formula	symmetry	case	method	remark	result
Cu₂MgTiN₄	P2₁	-	ML-r2SCAN+U	-	incompressibility 132 GPa
RbLiGa2Br8	R-3	-	ML-r2SCAN+rVV10	-	electron effective mass 0.5 m_e
amorphous Ni₅₁Al₃₈P₁₁	-	-	ML-r²SCAN	a learned potential made the glass	density (d) 5.9 g cm⁻³
distrontium ruthenate (Sr₂RuO₄)	P3̄m1	(101̄1) face	ML-RPBE	-	E_ads(H) from RPBE -0.7 eV
SrHfN₂	R3̄m	hafnium self-interstitial	ML-HSE	further charges may be stable	trap level E_t − E_v (+/0) 1.2 eV
MgAl₄Sb₅ (100)	I4̄	-	ML-r²SCAN	-	surface energy 0.6 J m⁻²
ordered K₀.₅Li₀.₅Te	Pnma	at 300 K	ML-r2SCAN+rVV10	-	isotopically pure lattice thermal conductivity 0.7 W m⁻¹ K⁻¹
tetragonal Ta₃B₂(100)/cubic SrTe(100), coincidence cell 2	-	-	ML-r2SCAN+rVV10 with HSE06 band edges	this method failed a lab check	n-type SBH 0.4 eV
Ba₄Pd₃O₉ (111̄)	P1	from the bulk band edges	ML-r²SCAN	-	ionisation energy 4.0 eV
EuZrSnBiP2O12	C2/c	-	ML-r²SCAN	-	electron effective mass 25 m_e
Ba₂Al₇ (0001)	R3̄m	-	ML-r²SCAN	-	E_ads of CO (r2SCAN) -1.1 eV
Hf3O3N2	Cm	C on N's site, in the growth that favours it most	ML-r2SCAN with HSE06 band edges	further charges may be stable	midgap formation energy 2.3 eV